# Surrogate-model predictions for materials that may not exist

| Formula | Method | Remark | Conduction-band offset (film minus the substrate) [eV] |
|---|---|---|---|
| Pm-3m KMgH3(110) on Pnma ScAlO3(100) | ML-r²SCAN+rVV10 with HSE06 band edges | - | -1.46 |
| film of calcium selenide (100) on gallium antimonide (100) | ML-r²SCAN+rVV10 with HSE06 band edges | - | 0.30 |
| film of lead(II) oxide (100) on Bi2MoO6(120) | ML-r²SCAN+rVV10 with HSE06 band edges | - | 1.20 |
| R-3c LaAlO3(11-20) on I4/mmm Ba2ZrO4(110), fit 2 | ML-r²SCAN+rVV10 with HSE06 band edges | - | 0.23 |
| film of Y3TaO7(010) on copper indium oxide (01-12) | ML-r²SCAN+rVV10 with HSE06 band edges | - | 2.06 |
| film of potassium bromide (100) on zinc orthostannate (010) [spinel (110)] | ML-r²SCAN+rVV10 with HSE06 band edges | - | 2.10 |
| film of BST50(110) [perovskite (100)] on germanium(110), lattice match 2 | ML-r²SCAN+rVV10 with HSE06 band edges | - | -0.44 |
| film of cubic zinc sulfide (110) on neodymium oxide (0001) | ML-r²SCAN+rVV10 with HSE06 band edges | 4f levels left out | -0.86 |
| Pnma BaSi2O5(100) on P-3m1 Pr2O3(01-11) | ML-r²SCAN+rVV10 with HSE06 band edges | 4f levels left out | 0.21 |
| film of magnesium telluride (11-20) on titanium dioxide (100) [P42/mnm], lattice match 2 | ML-r²SCAN+rVV10 with HSE06 band edges | - | 2.07 |
| film of copper antimony disulfide (001) on potassium chloride (100) | ML-r²SCAN+rVV10 with HSE06 band edges | - | -2.99 |
| film of tellurium trioxide (01-12) on Sr3As4(010) | ML-r²SCAN+rVV10 with HSE06 band edges | - | -0.77 |
| film of barium telluride (100) on cesium hydride (100) | ML-r²SCAN+rVV10 with HSE06 band edges | - | -0.31 |
| film of barium zirconate (110) on lead sesquioxide (10-1) | ML-r²SCAN+rVV10 with HSE06 band edges | - | 2.00 |
| film of palladium disulfide (001) on magnesium aluminate (111) | ML-r²SCAN+rVV10 with HSE06 band edges | - | -5.09 |
| film of barium zirconate (110) on lanthanum lutetium oxide (100) | ML-r²SCAN+rVV10 with HSE06 band edges | - | -2.10 |
| film of lead zirconate (100) on calcium orthogermanate (100) | ML-r²SCAN+rVV10 with HSE06 band edges | - | -0.30 |
| film of cubic cadmium selenide (110) on scandium(III) telluride (001) | ML-r²SCAN+rVV10 with HSE06 band edges | - | -0.25 |
| film of copper tantalum selenide (110) on calcium selenide (100), lattice match 2 | ML-r²SCAN+rVV10 with HSE06 band edges | - | -0.23 |
| film of cesium dichloroiodide (11-20) on cubic boron nitride (100) | ML-r²SCAN+rVV10 with HSE06 band edges | - | -2.23 |
| film of zinc aluminate (111) on BaMg2Bi2(10-11) | ML-r²SCAN+rVV10 with HSE06 band edges | - | 1.36 |
| film of potassium lutetium sulfide (10-14) on cubic cadmium sulfide (110) | ML-r²SCAN+rVV10 with HSE06 band edges | - | 1.28 |
| Fm-3m KBr(110) on P3121 Se(10-10) | ML-r²SCAN+rVV10 with HSE06 band edges | - | 2.59 |
| film of SrP(10-10) on zirconium silicate (100) | ML-r²SCAN+rVV10 with HSE06 band edges | - | -0.64 |
| film of monoclinic HZO(001) [ferroelectric hafnia (100)] on Pb2OClF(001) | ML-r²SCAN+rVV10 with HSE06 band edges | - | 1.40 |
| film of copper scandium oxide (10-10) on zinc gallate (111), lattice match 2 | ML-r²SCAN+rVV10 with HSE06 band edges | - | 0.62 |
| film of zinc thioaluminate (100) on zinc diphosphide (001) | ML-r²SCAN+rVV10 with HSE06 band edges | - | -0.13 |
| film of KSmS2(0001) on germanium(100) | ML-r²SCAN+rVV10 with HSE06 band edges | 4f levels left out | 1.79 |
| film of RuGa2(001) on dicalcium silicide (100) | ML-r²SCAN+rVV10 with HSE06 band edges | - | 0.41 |
| film of InGaAs2(112) [zincblende (110)] on bismuth oxyiodide (001) | ML-r²SCAN+rVV10 with HSE06 band edges | - | 0.56 |
| film of trigonal silica(10-10) on zinc orthostannate (100) [spinel (110)] | ML-r²SCAN+rVV10 with HSE06 band edges | - | 3.62 |
| film of lutetium titanate (100) on cubic boron nitride (110) | ML-r²SCAN+rVV10 with HSE06 band edges | - | -2.71 |